Task: estimate the ML-HSE06+SOC result for a CdSe0.5625S0.4375/InSb0.125As0.875 heterostructure, coherently strained to (001)-oriented InAs (remark: this method failed a lab check).
Answer: hole barrier from the first layer into the second -1.09 eV

Q: What does ML-HSE06+SOC give for an Al0.5Ga0.5As0.625Sb0.375/Ga0.0625In0.9375P heterostructure, coherently strained to (001)-oriented InP (remark: this method failed a lab check)?
A: The hole barrier from the first layer into the second is 0.56 eV.

Q: What does ML-HSE06+SOC give for a Cd0.5625Mg0.4375S0.375Se0.625/Ga0.125In0.875As heterostructure, coherently strained to (001)-oriented InP (remark: this method failed a lab check)?
A: The hole barrier from the first layer into the second is -1.44 eV.

Task: estimate the ML-HSE06+SOC result for an Al0.75Ga0.25As0.4375P0.5625/Al0.75In0.25P heterostructure, coherently strained to (001)-oriented GaAs0.375P0.625 (remark: this method failed a lab check).
Answer: hole barrier from the first layer into the second 0.23 eV

Task: estimate the ML-HSE06+SOC result for a Ga0.0625In0.9375As/Al0.25In0.75P heterostructure, coherently strained to (001)-oriented GaAs (remark: this method failed a lab check).
Answer: hole barrier from the first layer into the second 0.82 eV

Q: What does ML-HSE06+SOC give for a Hg0.6875Zn0.3125S0.6875Te0.3125/MgTe0.3125Se0.6875 heterostructure, coherently strained to (110)-oriented ZnTe (remark: this method failed a lab check)?
A: The hole barrier from the first layer into the second is 0.72 eV.

Task: estimate the ML-HSE06+SOC result for In0.5625Al0.4375Sb/In0.5Ga0.5Sb on AlSb(001) (remark: this method failed a lab check).
Answer: hole barrier from the first layer into the second -0.18 eV

Q: What does ML-HSE06+SOC give for Al0.875Ga0.125As/Al0.25Ga0.75As0.375P0.625 on GaAs(001) (remark: this method failed a lab check)?
A: The hole barrier from the first layer into the second is -0.18 eV.

Q: What does ML-HSE06+SOC give for a Ga0.3125In0.6875As/Al0.5In0.5P heterostructure, coherently strained to (001)-oriented InP (remark: this method failed a lab check)?
A: The hole barrier from the first layer into the second is 0.59 eV.

Q: What does ML-HSE06+SOC give for a Hg0.5625Zn0.1875Cd0.25S0.75Se0.25/Ga0.8125Al0.1875As heterostructure, coherently strained to (110)-oriented GaAs (remark: this method failed a lab check)?
A: The hole barrier from the first layer into the second is -0.53 eV.

Q: What does ML-HSE06+SOC give for an In0.625Ga0.375As0.5P0.5/Al0.5625Ga0.4375As0.5625P0.4375 heterostructure, coherently strained to (001)-oriented In0.25Ga0.75As (remark: this method failed a lab check)?
A: The hole barrier from the first layer into the second is 0.19 eV.

Task: estimate the ML-HSE06+SOC result for In0.3125Ga0.6875As/In0.1875Al0.8125As0.0625P0.9375 on GaAs(001) (remark: this method failed a lab check).
Answer: hole barrier from the first layer into the second 0.94 eV

Task: estimate the ML-HSE06+SOC result for a GaSb0.8125P0.1875/AlAs heterostructure, coherently strained to (110)-oriented Ge (remark: this method failed a lab check).
Answer: hole barrier from the first layer into the second 1.56 eV

Task: estimate the ML-HSE06+SOC result for an Al0.125Ga0.875As0.125P0.875/In0.25Ga0.75As0.25P0.75 heterostructure, coherently strained to (110)-oriented Al0.9375Ga0.0625P (remark: this method failed a lab check).
Answer: hole barrier from the first layer into the second -0.36 eV

Q: What does ML-HSE06+SOC give for an AlN/Zn0.875Mg0.125O heterostructure, coherently strained to (0001)-oriented GaN (remark: this method failed a lab check)?
A: The hole barrier from the first layer into the second is -0.50 eV.

Task: estimate the ML-HSE06+SOC result for an Al0.75Ga0.25As0.1875P0.8125/Al0.75In0.25P heterostructure, coherently strained to (001)-oriented AlP (remark: this method failed a lab check).
Answer: hole barrier from the first layer into the second 0.04 eV